Approximate values: calculated results with some random noise added.

For a system consisting of the junction between β-(Al0.125Ga0.875)2O3 and β-(Al0.375Ga0.625)2O3 on a (−201) β-Al0.75Ga1.25O3 substrate, the approximate dielectric-dependent hybrid + spin-orbit coupling CBO (β-Al0.75Ga1.25O3 − β-Al0.25Ga1.75O3) is 0.29 eV.
Estimated ΔE_m for 3D migration for migration of the Ca interstitial in zinc-blende ZnS (F-43m, q = +2) (approximate DFT-HSE06): 1.10 eV.
Within the approximate DFT-HSE06 approximation, the barrier to migration in the [1 0 0] direction for migration of the Zn interstitial in ordered ferroelectric Hf0.5Zr0.5O2 (Pc, q = +2) takes the value about 1.56 eV.
The approximate r2SCAN+rVV10 with HSE06 band edges prediction for the VBO (BiITe − PbI2) of PbI2 on BiITe (remark: this method failed a lab check: barrier for holes) is 0.77 eV.
Estimated double donor level (2+/+) above E_v for O at a substitutional site next to S at a substitutional site (O_C–S_C) in diamond (C) (approximate DFT-HSE06): about 1.00 eV.
The donor level (+/0) above E_v obtained with approximate DFT-HSE06 for Hf on Zr's site next to Ta on Zr's site in monoclinic ZrO2 (P21/c) is 4.41 eV.
Based on approximate DFT-r2SCAN, the free energy change per solute atom on segregation from the bulk to grain boundaries for H in hcp Co at 550 K is estimated at about 0.31 eV.
